Machine-learning estimates, not calculations

* zinc-blende GaAs, complex of a Mn atom occupying a Ga site and Te replacing an As atom: ML-HSE06 binding energy in the neutral charge state 1.59 eV
* beta-Si3N4 [P63/m], K_i-Na_i pair: estimated HSE06 reaction energy gain for K_i(-1) + Na_i(-1) → K_i–Na_i(-2) 0.22 eV
* diamond, 1NN complex of substitutional Sn on the C site with substitutional Re on the C site: surrogate HSE06 equilibrium binding energy at the valence band's top -0.45 eV
* alpha-quartz GeO2 [P3121], single W atom replacing Ge and C occupying one Ge site side by side: ML-estimated HSE06 pair binding energy for a Fermi level at the conduction band's bottom 0.7 eV
* monoclinic ZrO2, substitutional fluorine on the oxygen sublattice paired with a tin atom occupying a zirconium site: surrogate HSE06 binding energy (positive if they attract) (Fermi level at the host's own trapped hole's level) -0.07 eV
* Hf0.5Zr0.5O2 in hafnia's polar orthorhombic form, with Hf and Zr in alternate (001) planes, Sc on the Zr sublattice in the first coordination shell of a single W atom replacing Hf: estimated HSE06 binding energy (Fermi level at the host's own trapped hole's level) -0.03 eV
* alpha-quartz SiO2, Na at an interstitial site immediately neighbouring the Sr_Si substitutional defect: ML-estimated HSE06 complex binding energy, Sr_Si(-2) + Na_i(+1) → Sr_Si–Na_i(-1) 2.69 eV
* bixbyite In2O3, Na_i defect in the first coordination shell of an extra H atom between lattice sites: ML-HSE06 complex binding energy for total charge +2 -0.21 eV
* zinc-blende AlAs [F-43m], P substituting for As and one Li atom in place of a host Al atom side by side: ML-HSE06 binding energy in the neutral charge state 0.41 eV
* Cu$_2$O (red copper oxide) [Pn$\bar{3}$m, #224], complex of chlorine in an interstitial position and vanadium in an interstitial position: ML-estimated HSE06 E$_{bind}$ (isolated defects minus complex) for E$_F$ at midgap 1.52 eV
* alpha-Al2O3 [R-3c], Fe on Al's site next to Se on O's site: ML-predicted HSE06 binding energy (positive if they attract) (Fe_Al(-1) + Se_O(0) → Fe_Al–Se_O(-1)) 0.51 eV
* monoclinic HfO2 [P21/c], vacancy left by a missing Hf atom adjacent to Be occupying one Hf site: ML-estimated HSE06 binding energy (positive if they attract) (Fermi level at mid-gap) -0.92 eV
* diamond-cubic Ge, nearest-neighbor pair of a chromium interstitial and substitutional bismuth on the germanium sublattice: ML-estimated HSE06 binding energy at E_F = the valence band's top -0.26 eV
* zinc-blende ZnS [F-43m], Ag on Zn's site next to Zr on Zn's site: ML-estimated HSE06 complex binding energy, Ag_Zn(-1) + Zr_Zn(0) → Ag_Zn–Zr_Zn(-1) 0.18 eV
* alpha-SnO [P4/nmm], Al on Sn's site next to Hf on Sn's site: ML-predicted HSE06 binding energy for all-neutral constituents 0.04 eV
* rutile SnO2, interstitial Na beside Zn replacing a Sn atom: ML-predicted HSE06 binding energy (positive if they attract) (Zn_Sn(-1) + Na_i(+1) → Zn_Sn–Na_i(0)) 0.99 eV